Surrogate-model predictions

| Crystal | Theory | Remark | Work of separation [J m⁻²] |
|---|---|---|---|
| Ti(0001) deposited on TaN(10−10) (tungsten carbide type) | surrogate r²SCAN+rVV10 | this method has passed no lab check, and failed one on pairs that react | 4.51 |
| Ti₃SiC₂(0001) (P6₃/mmc) deposited on Ti₃AlC₂(0001) (P6₃/mmc) | surrogate r²SCAN+rVV10 | - | 5.87 |
| Ca(001) on Li3PO4(110) (lithiophosphate structure) | surrogate r²SCAN+rVV10 | this method failed a lab check: a work of adhesion's change between two substrates | 0.66 |
| Rh(100) (Fm-3m) deposited on AlAs(111)B (F-43m) | surrogate r²SCAN+rVV10 | this method failed a lab check: work of separation | 3.76 |
| Pm-3m KZnF3(100) on Fm-3m PbTe(100) | surrogate r²SCAN+rVV10 | - | 0.52 |
| FeAl₃Si₂(110) (Pbcn) deposited on Ir(100) (Fm-3m) | surrogate r²SCAN+rVV10 | - | 5.3 |
| Ca(001) deposited on Si-terminated FeSi-structured CoSi(111) | surrogate r²SCAN+rVV10 | this method has passed no lab check, and failed one on pairs that react | 2.67 |
| Fm-3m Au(110) on C2/m TiO(20-1) | surrogate r²SCAN+rVV10 | - | 2.62 |
| Nb₆C₅(11-1) (C2/m) deposited on VN(100) (Fm-3m) | surrogate r²SCAN+rVV10 | - | 2.5 |
| Fm-3m La(100) on P63/mmc Er(10-10) | surrogate r²SCAN+rVV10 | - | 1.88 |
| TiIr₃(110) (Pm-3m) deposited on GaSb(110) (F-43m) | surrogate r²SCAN+rVV10 | this method failed a lab check: work of separation | 2.99 |
| Y₂C(0001) (R-3m) deposited on Co₂MnSn(111) (Fm-3m) | surrogate r²SCAN+rVV10 | - | 3.57 |
| W₂B(211) (I4/mcm) deposited on Bi₂GeO₅(110) (Cmc2₁) | surrogate r²SCAN+rVV10 | this method failed a lab check: work of separation | 2.05 |
| TmTl(110) (Pm-3m) deposited on CoAl(110) (Pm-3m) | surrogate r²SCAN+rVV10 | - | 2.7 |
| P-6m2 TaN(10-10) on P4/mmm TiAl(110) | surrogate r²SCAN+rVV10 | - | 3.23 |
| YZn(110) (Pm-3m) deposited on RbTmS₂(10-14) (R-3m) | surrogate r²SCAN+rVV10 | this method failed a lab check: work of separation | 1.29 |